1. LaFeO3 in Pnma, No. 62: ML-r²SCAN static dielectric constant ε0 33.1
2. Al(OH)2I·2H2O in C2/c: ML-r²SCAN and r²SCAN+rVV10 static dielectric constant ε0 5.05